Machine-learning estimates, not calculations

{"formula": "F-43m InP(111)B on F-43m ZnTe(111)B", "xc": "ML-estimated r2SCAN+rVV10", "interfacial work of separation [J m-2]": 0.72}
{"formula": "Cu(110) [Fm-3m] on BaZrO3(110) [Pm-3m]", "xc": "ML-estimated r2SCAN+rVV10", "remark": "this method failed a lab check: work of separation", "interfacial work of separation [J m-2]": 1.33}
{"formula": "K(110) on Sn-ended Ti2SnC(0001) (211 MAX structure)", "xc": "ML-estimated r2SCAN+rVV10", "remark": "this method has passed no lab check, and failed one on pairs that react", "interfacial work of separation [J m-2]": 1.32}
{"formula": "Cmc21 Sr2Nb2O7(010) on Pnma LaLuO3(001)", "xc": "ML-estimated r2SCAN+rVV10", "interfacial work of separation [J m-2]": 1.38}
{"formula": "CrB(021) [Cmcm] on TiGe2(010) [Fddd]", "xc": "ML-estimated r2SCAN+rVV10", "interfacial work of separation [J m-2]": 3.41}
{"formula": "HfIr3(100) [Pm-3m] on TeO2(100) [P4_12_12]", "xc": "ML-estimated r2SCAN+rVV10", "remark": "this method failed a lab check: work of separation", "interfacial work of separation [J m-2]": 3.07}
{"formula": "Ta(111) [Im-3m] on MgAu(100) [Pm-3m]", "xc": "ML-estimated r2SCAN+rVV10", "interfacial work of separation [J m-2]": 3.52}
{"formula": "Pm-3m MgAu(111) on Fm-3m CdO(100)", "xc": "ML-estimated r2SCAN+rVV10", "remark": "this method failed a lab check: work of separation", "interfacial work of separation [J m-2]": 1.55}